Approximate values from a learned model for real and hypothetical materials (not simulated directly):

ML-r²SCAN+rVV10 run on MgTiSb2F12 (space group P3) finished: hole mass = 4.1 m_e
ML-r²SCAN+rVV10 with HSE06 band edges run on Mg2 S4 Te1 Zn3 (space group No. 1), H-on-S substitution, in the growth environment that most promotes this defect (remark: further charges may be stable) finished: formation energy with Fermi level in mid gap = 1.71 eV
ML-r²SCAN run on intermetallic V3W2Os (space group No. 65), (100) surface finished: work function = 4.82 eV
ML-RPBE run on barium iron arsenide BaFe4As4 (space group No. 123), (111) surface finished: adsorption energy of H by RPBE = 0.06 eV
ML-r²SCAN+rVV10 run on cesium potassium actinium chloride Cs2KAcCl6 (space group No. 14) finished: mean electron mass = 0.47 electron masses
ML-r²SCAN+U run on rubidium beryllium oxide Rb6Be8O11 (space group No. 2) finished: bulk modulus = 48.0 GPa
ML-r²SCAN run on Na1 O8 Sb2 Ta1 (space group No. 194) (remark: without LO-TO splitting) finished: top optical phonon = 881 cm⁻¹
ML-r²SCAN, quasi-harmonic to first order run on Al7 Li1 N6 O2 (space group No. 26) finished: mean linear thermal expansion at 300 K by r2SCAN = 3.8 10⁻⁶/K